Task: estimate the ML-r²SCAN with HSE06 band edges result for InAlAs$_2$(001) covered by Ti$_2$Pd$_3$ (remark: this method failed a lab check).
Answer: n-type Schottky barrier height 0.5 eV

Task: estimate the ML-r²SCAN result for rhombohedral Y$_4$Pm$_2$TlAl(01$\bar{1}$8) surface [No. 166].
Answer: surface energy 1.0 J/m²

Q: What does an ML model of a dielectric-dependent hybrid + SOC give for the β-Al$_{0.5}$In$_{0.5}$GaO$_3$–β-Al$_{0.25}$Ga$_{1.75}$O$_3$ heterointerface, coherently strained to ($\bar{2}$01)-oriented β-Al$_{0.25}$In$_{0.5}$Ga$_{1.25}$O$_3$ (remark: this method failed a lab check)?
A: The ΔE$_c$ (second layer relative to the first layer) is -0.1 eV.

Q: What does ML-r²SCAN give for tetragonal Fe$_3$Ni$_{20}$B$_4$(114) surface [No. 139]?
A: The electron work function is 4.9 eV.